crystalline Ti3HfC4 on amorphous Al2O3 was studied in ML-r2SCAN (remark: a learned potential made the glass; this method failed a lab check), where its Φm,eff equals 4.71 eV.
Within ML-HSE06, Au4 Cl8 Cs1 Rb3 in No. 166 is found to have an estimated energy gap of 4.51 eV.
Co6 Dy1 Ge6 in No. 191 was studied in ML-r2SCAN (remark: 4f levels left out), where its estimated energy gap equals 0.00 eV.
Within ML-r2SCAN, Hg1 In1 O4 Y1 in No. 74 is found to have a r2SCAN electronic dielectric constant of 4.75.
ZrSe2 monolayer/W (111) was studied in ML-r2SCAN+rVV10 with HSE06 band edges (remark: this method failed a lab check), where its Ec − EF at the interface equals 0.34 eV.
A (10-10) slab of Ba1 Bi2 O6 in No. 162 (from the bulk band edges) was studied in ML-HSE06, where its ionization potential equals 7.71 eV.
A (221) slab of Cs1 In2 Se4 Tl1 in No. 124 was studied in ML-r2SCAN+rVV10, where its ionization potential equals 5.01 eV.
Within ML-r2SCAN+rVV10, Cc Cu2SiSe3(010) on Pnma BaCl2(001) (remark: this method failed a lab check) is found to have a work of interfacial separation of 0.42 J m-2.